Surrogate-model predictions

[estimated HSE06 hybrid DFT] monoclinic Ga2O3, complex of interstitial Na and a Fe atom occupying a Ga lattice site (Na_{i}–Fe_{Ga}): binding energy (positive if they attract) (Fermi level at the conduction band's bottom) = 0.67 eV
[estimated HSE06 hybrid DFT] monoclinic ZnGaInO4 (P2/m, no. 10), complex of a Na atom occupying a Zn lattice site and a Ge atom occupying a Zn lattice site (Na_{Zn}–Ge_{Zn}), ordered alloy structure: binding energy (positive if they attract) (Ge_Zn(+2) + Na_Zn(-1) → Ge_Zn–Na_Zn(+1)) = 0.81 eV
[estimated HSE06 hybrid DFT] m-HfO2, complex of an O self-interstitial and an Y atom occupying a Hf lattice site (O_{i}–Y_{Hf}): binding energy (positive if they attract) (Fermi level at the conduction band's bottom) = -0.07 eV
[estimated HSE06 hybrid DFT] c-In2O3, complex of an In-site vacancy and a S atom occupying an O lattice site (V_{In}–S_{O}): binding energy (positive if they attract) (S_O(+2) + v_In(0) → S_O–v_In(+2)) = 4.68 eV
[surrogate HSE06 hybrid DFT] wurtzite AlN (P63mc), C on N's site next to Mn on Al's site: binding energy (positive if they attract) (C_N(-1) + Mn_Al(0) → C_N–Mn_Al(-1)) = 0.71 eV
[ML-predicted HSE06 hybrid DFT] 2H-MoS2, complex of a Re atom occupying a Mo lattice site and an As atom occupying a Mo lattice site (Re_{Mo}–As_{Mo}): binding energy (positive if they attract) (As_Mo(-1) + Re_Mo(0) → As_Mo–Re_Mo(-1)) = 0.02 eV
[ML-HSE06 hybrid DFT] anatase (TiO2), complex of an Y atom occupying a Ti lattice site and a La atom occupying a Ti lattice site (Y_{Ti}–La_{Ti}): binding energy (positive if they attract) (La_Ti(+1) + Y_Ti(+1) → La_Ti–Y_Ti(+2)) = 0.23 eV
[estimated HSE06 hybrid DFT] monoclinic ZrHfO4 (Pc, no. 7), complex of an Y atom occupying a Hf lattice site and a Li atom occupying a Zr lattice site (Y_{Hf}–Li_{Zr}), ordered alloy structure: binding energy (positive if they attract) (Li_Zr(-3) + Y_Hf(-1) → Li_Zr–Y_Hf(-4)) = -0.33 eV
[ML-HSE06 hybrid DFT] 2H-WSe2, complex of a Se-site vacancy and a Li atom occupying a W lattice site (V_{Se}–Li_{W}): binding energy (positive if they attract) (Fermi level at the conduction band's bottom) = 0.37 eV
[ML-estimated HSE06 hybrid DFT] C (Fd-3m), Sb on C's site next to interstitial C: binding energy (positive if they attract) (Sb_C(+1) + C_i(0) → Sb_C–C_i(+1)) = 1.64 eV
[ML-estimated HSE06 hybrid DFT] diamond-cubic Ge, complex of a substitutional Sb atom and a substitutional C atom (Sb_{Ge}–C_{Ge}): binding energy (positive if they attract) (between neutral defects) = 0.06 eV
[ML-HSE06 hybrid DFT] alpha-quartz SiO2, complex of a Zr atom occupying a Si lattice site and a Nb atom occupying a Si lattice site (Zr_{Si}–Nb_{Si}): binding energy (positive if they attract) (Fermi level at the valence band's top) = 0.13 eV
[ML-estimated HSE06 hybrid DFT] zinc-blende SiGe, complex of interstitial C and an Ag atom occupying a Ge lattice site (C_{i}–Ag_{Ge}), ordered alloy structure: binding energy (positive if they attract) (Ag_Ge(0) + C_i(0) → Ag_Ge–C_i(0)) = 1.16 eV
[ML-predicted HSE06 hybrid DFT] rhombohedral perovskite AlLaO3, complex of a Ga atom occupying a La lattice site and a Br atom occupying an O lattice site (Ga_{La}–Br_{O}): binding energy (positive if they attract) (Fermi level at the valence band's top) = 0.76 eV
[ML-predicted HSE06 hybrid DFT] zinc-blende InP (F-43m), Li on In's site next to N on P's site: binding energy (positive if they attract) (Li_In(0) + N_P(0) → Li_In–N_P(0)) = 0.42 eV
[estimated HSE06 hybrid DFT] cubic AlAs, complex of interstitial N and interstitial Cl (N_{i}–Cl_{i}): binding energy (positive if they attract) (Cl_i(+1) + N_i(+1) → Cl_i–N_i(+2)) = 0.47 eV
[ML-HSE06 hybrid DFT] zircon-type HfSiO4, complex of an O-site vacancy and a La atom occupying a Hf lattice site (V_{O}–La_{Hf}): binding energy (positive if they attract) (La_Hf(-1) + v_O(-1) → La_Hf–v_O(-2)) = 0.15 eV
[estimated HSE06 hybrid DFT] zinc-blende GaAs (F-43m), Sc on Ga's site next to Zn on Ga's site: binding energy (positive if they attract) (Sc_Ga(0) + Zn_Ga(-1) → Sc_Ga–Zn_Ga(-1)) = 0.01 eV
[ML-estimated HSE06 hybrid DFT] CuAu-type GaInAs2, complex of interstitial O and a Ba atom occupying an In lattice site (O_{i}–Ba_{In}), ordered alloy structure: binding energy (positive if they attract) (Ba_In(0) + O_i(0) → Ba_In–O_i(0)) = 0.41 eV
[ML-predicted HSE06 hybrid DFT] wurtzite GaN (P63mc), Si on N's site next to interstitial H: binding energy (positive if they attract) (Si_N(0) + H_i(+1) → Si_N–H_i(+1)) = 0.65 eV
[surrogate HSE06 hybrid DFT] alpha-BeO, complex of a Cl atom occupying an O lattice site and a B atom occupying a Be lattice site (Cl_{O}–B_{Be}): binding energy (positive if they attract) (B_Be(-4) + Cl_O(+1) → B_Be–Cl_O(-3)) = 4.69 eV
[ML-HSE06 hybrid DFT] θ-Al2O3 (C2/m, no. 12), complex of an Al-site vacancy and an I atom occupying an O lattice site (V_{Al}–I_{O}): binding energy (positive if they attract) (between neutral defects) = 9.91 eV
[surrogate HSE06 hybrid DFT] cubic BN, complex of a Si atom occupying a B lattice site and an Ag atom occupying a B lattice site (Si_{B}–Ag_{B}): binding energy (positive if they attract) (Ag_B(0) + Si_B(+1) → Ag_B–Si_B(+1)) = 0.37 eV
[ML-predicted HSE06 hybrid DFT] argutite (GeO2), complex of an As atom occupying a Ge lattice site and an Ag atom occupying a Ge lattice site (As_{Ge}–Ag_{Ge}): binding energy (positive if they attract) (between neutral defects) = 3.56 eV
[ML-HSE06 hybrid DFT] C-type Y2O3, complex of interstitial Fe and a Sn atom occupying an Y lattice site (Fe_{i}–Sn_{Y}): binding energy (positive if they attract) (Sn_Y(-1) + Fe_i(0) → Sn_Y–Fe_i(-1)) = 0.59 eV
[estimated HSE06 hybrid DFT] cubic Sc2O3 (Ia-3), Ta on Sc's site next to Te on O's site: binding energy (positive if they attract) (Ta_Sc(0) + Te_O(0) → Ta_Sc–Te_O(0)) = 0.98 eV
[ML-estimated HSE06 hybrid DFT] 4H-SiC (P6_3mc, no. 186), complex of interstitial N and a B atom occupying a Si lattice site (N_{i}–B_{Si}): binding energy (positive if they attract) (B_Si(-1) + N_i(-1) → B_Si–N_i(-2)) = 0.38 eV
[estimated HSE06 hybrid DFT] diamond cubic Si (Fd-3m), Al on Si's site next to Au on Si's site: binding energy (positive if they attract) (Al_Si(-1) + Au_Si(0) → Al_Si–Au_Si(-1)) = 0.71 eV
[ML-HSE06 hybrid DFT] ZrSiO4 (I41/amd), Al on Si's site next to C on Zr's site: binding energy (positive if they attract) (Fermi level at mid-gap) = 0.62 eV
[ML-HSE06 hybrid DFT] zinc-blende GaSb (F-43m, no. 216), complex of interstitial Mn and a Mn atom occupying a Ga lattice site (Mn_{i}–Mn_{Ga}): binding energy (positive if they attract) (Mn_Ga(-1) + Mn_i(0) → Mn_Ga–Mn_i(-1)) = 0.61 eV